Surrogate-model predictions

Task: estimate the estimated r2SCAN+rVV10 result for P-6m2 ZrTe(10-11) on Fm-3m La(110).
Answer: W_sep 2.23 J m⁻²

Task: estimate the estimated r2SCAN+rVV10 result for tetragonal CuMnAs(001) on a cubic Si(110) substrate (remark: this method failed a lab check: work of separation).
Answer: W_sep 2.88 J m⁻²

Task: estimate the estimated r2SCAN+rVV10 result for Pm-3m ScAl3(110) on Fm-3m LaP(100) (remark: this method failed a lab check: work of separation).
Answer: W_sep 1.28 J m⁻²

Task: estimate the estimated r2SCAN+rVV10 result for L12 Ni3Si(111) on a hexagonal Al5C3N(0001) substrate (remark: this method failed a lab check: work of separation).
Answer: W_sep 1.85 J m⁻²

Q: What does estimated r2SCAN+rVV10 give for monoclinic Hf2Te(100) on a hexagonal MgB2(10-11) substrate?
A: The W_sep is 2.04 J m⁻².

Q: What does estimated r2SCAN+rVV10 give for orthorhombic WP2(010) on a rhombohedral Ni3Se2(10-11) substrate?
A: The W_sep is 1.04 J m⁻².

Task: estimate the estimated r2SCAN+rVV10 result for In(101) on WB(110) (α-MoB structure) (remark: this method has passed no lab check, and failed one on pairs that react).
Answer: W_sep 1.87 J m⁻²

Q: What does estimated r2SCAN+rVV10 give for Os(0001) on LaScO3(010) (orthorhombic perovskite structure) (remark: this method failed a lab check: a work of adhesion's change between two substrates)?
A: The W_sep is 1.47 J m⁻².